Output of a DFT surrogate

We ran ML-r2SCAN+rVV10 with HSE06 band edges on the MgO(001)/CuAu(101) interface and found that its n-type Schottky barrier is 4.05 eV.
We ran ML-r2SCAN+rVV10 with HSE06 band edges on the NaF(110)/Cu(001) interface and found that its n-type Schottky barrier is 3.41 eV.
When the KCl(001)/Al(111) interface is calculated with ML-r2SCAN+rVV10 with HSE06 band edges, the n-type Schottky barrier is 2.68 eV.
When Cr(110) on SiC(110) (zinc blende structure) is calculated with ML-r2SCAN+rVV10 with HSE06 band edges, the n-type Schottky barrier is 0.51 eV.
When the CaCO₃(101̄4)/CoAl(110) interface is calculated with ML-r2SCAN+rVV10 with HSE06 band edges, the n-type Schottky barrier is 3.53 eV.
We ran ML-r2SCAN+rVV10 with HSE06 band edges on Cu3Au(111) on ScPO4(100) (zircon structure) and found that its n-type Schottky barrier is 2.20 eV.
We ran ML-r2SCAN+rVV10 with HSE06 band edges on the PbF₂(110)/Cu(001) interface and found that its n-type Schottky barrier is 2.27 eV.
When V(110) on AlPO4(10−12) (berlinite structure) is calculated with ML-r2SCAN+rVV10 with HSE06 band edges, the n-type Schottky barrier is 2.77 eV.
When the LaOCl(001)/Fe(110) interface is calculated with ML-r2SCAN+rVV10 with HSE06 band edges, the n-type Schottky barrier is 1.55 eV.
When the Sr-terminated SrZrO₃(101)/Nb(110) interface is calculated with ML-r2SCAN+rVV10 with HSE06 band edges, the n-type Schottky barrier is 0.84 eV.
When the YAlO₃(001)/In(101) interface is calculated with ML-r2SCAN+rVV10 with HSE06 band edges, the n-type Schottky barrier is 3.24 eV.
When the CaMoO₄(112)/Fe(110) interface is calculated with ML-r2SCAN+rVV10 with HSE06 band edges, the n-type Schottky barrier is 0.64 eV.
We ran ML-r2SCAN+rVV10 with HSE06 band edges on the Si₂N₂O(010)/Ca(111) interface and found that its n-type Schottky barrier is 3.21 eV.
We ran ML-r2SCAN+rVV10 with HSE06 band edges on the V₂O₅(001)/Pd(001) interface and found that its n-type Schottky barrier is 0.54 eV.
When CuAu(101) on Hf-ended SrHfO3(101) (orthorhombic perovskite structure) is calculated with ML-r2SCAN+rVV10 with HSE06 band edges, the n-type Schottky barrier is 2.90 eV.
When Na(110) on KBr(110) (rock salt structure) is calculated with ML-r2SCAN+rVV10 with HSE06 band edges, the n-type Schottky barrier is 0.94 eV.
When the Hf-terminated SrHfO₃(010)/NiAl(110) interface is calculated with ML-r2SCAN+rVV10 with HSE06 band edges, the n-type Schottky barrier is 2.41 eV.
When the Mg-terminated KMgF₃(001)/TiN(001) interface is calculated with ML-r2SCAN+rVV10 with HSE06 band edges, the n-type Schottky barrier is 2.86 eV.
We ran ML-r2SCAN+rVV10 with HSE06 band edges on CuAu(101) on MgAl2O4(001) (spinel structure) and found that its n-type Schottky barrier is 3.62 eV.
When the La₂O₃(0001)/Re(0001) interface is calculated with ML-r2SCAN+rVV10 with HSE06 band edges, the n-type Schottky barrier is 1.87 eV.
We ran ML-r2SCAN+rVV10 with HSE06 band edges on V(110) on AlN(10−10) (wurtzite structure) and found that its n-type Schottky barrier is 2.60 eV.
We ran ML-r2SCAN+rVV10 with HSE06 band edges on the BaO-terminated BaZrO₃(001)/Mo(110) interface and found that its n-type Schottky barrier is 1.01 eV.
When the Li₂O(111)/Nb(110) interface is calculated with ML-r2SCAN+rVV10 with HSE06 band edges, the n-type Schottky barrier is 3.93 eV.
When the LaOBr(001)/Zn(0001) interface is calculated with ML-r2SCAN+rVV10 with HSE06 band edges, the n-type Schottky barrier is 1.53 eV.
We ran ML-r2SCAN+rVV10 with HSE06 band edges on Ni(001) on In2O3(11−20) (corundum structure) and found that its n-type Schottky barrier is -0.47 eV.
When Pb(001) on LaScO3(010) (orthorhombic perovskite structure) is calculated with ML-r2SCAN+rVV10 with HSE06 band edges, the n-type Schottky barrier is 2.67 eV.
When the Ca-terminated CaSnO₃(010)/Ta(110) interface is calculated with ML-r2SCAN+rVV10 with HSE06 band edges, the n-type Schottky barrier is -0.08 eV.
When the MgSiN₂(100)/Ag(111) interface is calculated with ML-r2SCAN+rVV10 with HSE06 band edges, the n-type Schottky barrier is 3.44 eV.
We ran ML-r2SCAN+rVV10 with HSE06 band edges on the BaO(001)/Pt₃Sn(111) interface and found that its n-type Schottky barrier is 1.70 eV.
When the rutile-structured GeO₂(101)/TiAl(101) interface is calculated with ML-r2SCAN+rVV10 with HSE06 band edges, the n-type Schottky barrier is 0.31 eV.
We ran ML-r2SCAN+rVV10 with HSE06 band edges on the Sr-terminated SrHfO₃(101)/Rh(001) interface and found that its n-type Schottky barrier is 2.73 eV.
We ran ML-r2SCAN+rVV10 with HSE06 band edges on the ZnTiO₃(0001)/RuAl(110) interface and found that its n-type Schottky barrier is 1.65 eV.